crystal, symmetry, system, theory, remark, result
amorphous SiO2/HfO2 stack with an oxide layer whose cations are 75% gadolinium and 25% tin, -, -, ML-r²SCAN, a learned potential made the glass; this method failed a lab check; the HfO2 is largely crystalline, ΔV_th -0.359 V
InxGa1−xAs (x = 0.3125)/In0.0625Al0.9375As0.5Sb0.5 heterojunction on GaSb(001), -, -, ML-HSE06 + spin-orbit coupling, this method failed a lab check, VBM of the first layer relative to the second layer 0.23 eV
Mo17TeS36, P-6m2, -, ML-HSE06+D3, -, estimated E_g 0.64 eV
ordered Ba2Sn0.25Ge0.75Se4, Ama2, Se_Ge, ML-r²SCAN+rVV10 with HSE06 band edges, further charges may be stable, (0/-) level relative to the valence band maximum 1.60 eV
In3CrO6, Ia-3, As_O, ML-r²SCAN with HSE06 band edges, further charges may be stable, (0/-) level relative to the valence band maximum 2.27 eV
"HfTl/a-HfO2, with 7 O/nm² at the interface", -, -, ML-r²SCAN, a learned potential made the glass; this method failed a lab check, gate electrode EWF 3.90 eV
crystalline MoWC2/a-Al2O3, -, -, ML-r²SCAN, a learned potential made the glass; this method failed a lab check, gate electrode EWF 4.19 eV
RaTeS3, P1, (100) surface, ML-r²SCAN+rVV10, -, surface energy γ 0.35 J/m^2
Ca3Bi2Te6, R-3m, -, ML-r²SCAN+rVV10, -, estimated E_g 1.12 eV
CdInAlO4, Cmcm, -, ML-r²SCAN, -, effective mass of holes 1.64 m_0
Ca2Zn15Ga2, R-3m, -, ML-r²SCAN, -, B_0 79 GPa
PbSnO3/YScO3 heterojunction on LaScO3(001), -, -, an ML model of a dielectric-dependent hybrid + spin-orbit coupling, this method failed a lab check, VBM of the first layer relative to the second layer 0.49 eV
PbSe (100) on La3TaO7 (110), -, -, ML-r²SCAN+rVV10 with HSE06 band edges, -, VBM of the film relative to the substrate 2.00 eV
InAs0.875Sb0.125/In0.1875Al0.8125As0.5625Sb0.4375 on In0.625Ga0.375P(001), -, -, ML-HSE06 + spin-orbit coupling, this method failed a lab check, VBM of the first layer relative to the second layer 0.25 eV
SrTiN2, P4/nmm, "La_Sr, in the growth environment that most promotes this defect", ML-r²SCAN with HSE06 band edges, further charges may be stable, formation energy with the Fermi level at midgap -1.01 eV
amorphous Ge48S43Sb9, -, -, ML-r²SCAN+rVV10, a learned potential made the glass, ρ 4.05 g/cc
CuTiNbO5, P21/c, -, ML-r²SCAN, -, formation energy -2.56 eV per atom
amorphous Mg59Te20Se21, -, -, ML-r²SCAN+rVV10, a learned potential made the glass, Young's modulus (Y) 43.5 GPa
NaScGeO4, R-3, -, ML-r²SCAN, -, effective mass of holes 9.3 m_0
WMn6O12, P21, -, ML-r²SCAN, -, B_0 149 GPa
NbSi2 (niobium disilicide), C2/m, (20-1)-oriented surface, ML-RPBE, -, energy of carbon adsorption with the revised Perdew–Burke–Ernzerhof (RPBE) functional 2.21 eV
MnCo3Ge2, Pmma, -, ML-r²SCAN, -, formation energy -0.09 eV per atom
In4SnS4, C2/m, -, ML-r²SCAN, -, average electron effective mass 0.28 m_0
amorphous Si46Zr39Ca15 oxynitride with 15% N, -, -, ML-r²SCAN with HSE06's shift, a learned potential made the glass; this method failed a lab check, estimated Tauc optical gap 4.42 eV
ordered Hg0.5Cd0.5Se0.5S0.5, I212121, temperature: 300, ML-r²SCAN, -, "directionally averaged lattice thermal conductivity κ_l at 300 K for a monoisotopic composition (Peierls–Boltzmann equation, r2SCAN) 0.73 W/mK"
amorphous SiO2/HfO2 with an oxide layer of 50% Cs and 50% Nb, -, -, ML-r²SCAN, a learned potential made the glass; this method failed a lab check; the HfO2 is largely crystalline, ΔV_th -1.214 V
PtO2 (platinum dioxide), Pnnm, "(110)-oriented surface, from the bulk band edges", ML-HSE06, -, ionization energy 8.53 eV
Sr6Zr6AlCoSn4, C2/m, "Sn/Zr site exchange, charge: 0", ML-r²SCAN, -, close anti-site pair energy 1.88 eV
CoGa (110) on a SrSe (100) substrate, -, -, ML-r²SCAN+rVV10, this method failed a lab check, separation work 0.80 J/m^2
AgNbO3/Ba0.5Pb0.5TiO3 on SrZrO3(001), -, -, an ML model of a dielectric-dependent hybrid + spin-orbit coupling, this method failed a lab check, CBM of the second layer relative to the first layer 0.32 eV
Pb3SbTe6, P21/m, -, ML-r²SCAN+rVV10, -, bare plasma frequency ω_pl 1.68 eV
Zr2Si on top of diamond (110), -, -, ML-r²SCAN with HSE06 band edges, this method failed a lab check, φ_Bn 4.29 eV